Predictions of a model fitted to DFT for known or invented materials:

We ran ML-r²SCAN on a PtSn/ZnO (10-10) Schottky junction and found that its interface energy is 1.25 J m⁻².
When a NbGe2/F-terminated diamond (111) Schottky junction is calculated with ML-r²SCAN, the interface energy is -3.74 J m⁻².
When ScSb on 6H-SiC(0001) is calculated with ML-r²SCAN, the interface energy is 1.60 J m⁻².
We ran ML-r²SCAN on Cr3Ga on CdS(0001) and found that its interface energy is 1.14 J m⁻².